1. ML indium monoselenide on a chromium(110) electrode: ML-r2SCAN+rVV10 unrelaxed work of separation 4.02 J/m²
2. ML bismuth oxybromide on an AuIn₂(111) electrode: ML-r2SCAN+rVV10 unrelaxed work of separation 0.28 J/m²
3. ML arsenene on a cadmium(101̄0) electrode: ML-r2SCAN+rVV10 unrelaxed work of separation 0.39 J/m²
4. ML arsenene on an osmium(0001) electrode: ML-r2SCAN+rVV10 unrelaxed work of separation 1.97 J/m²